Rb2TlSb (space group #11)
functional: ML-hybrid DFT (HSE06)
predicted VBM–CBM gap: 0.86 eV

Y13HfSn7Se7 (space group #146)
functional: ML-hybrid DFT (HSE06)
predicted VBM–CBM gap: 0.00 eV

Ba6TiSn2Pt3O16 (space group #81)
functional: ML-hybrid DFT (HSE06)
predicted VBM–CBM gap: 2.25 eV

LaBi7Sc8O24 (space group #146)
functional: ML-hybrid DFT (HSE06)
predicted VBM–CBM gap: 4.39 eV

Cs31PrSi12Te11 (space group #1)
functional: ML-hybrid DFT (HSE06)
remark: 4f levels left out
predicted VBM–CBM gap: 1.71 eV

Zr2O (space group #58)
functional: ML-hybrid DFT (HSE06)
predicted VBM–CBM gap: 0.00 eV

KNbSe2 (space group P63/mmc)
functional: ML-hybrid DFT (HSE06)
predicted VBM–CBM gap: 1.11 eV

SrMg8Cd3S12 (space group #1)
functional: ML-DD-RSH-CAM with spin-orbit coupling
predicted VBM–CBM gap: 4.53 eV

Y6P4Te (space group #63)
functional: ML-hybrid DFT (HSE06)
predicted VBM–CBM gap: 0.00 eV

Sr3MgTe4 (space group #123)
functional: ML-hybrid DFT (HSE06)
predicted VBM–CBM gap: 2.11 eV

CaMg3Mo4O12 (space group #194)
functional: ML-hybrid DFT (HSE06)
predicted VBM–CBM gap: 1.86 eV

Ag2NiFeCl7 (space group #74)
functional: ML-hybrid DFT (HSE06)
predicted VBM–CBM gap: 1.83 eV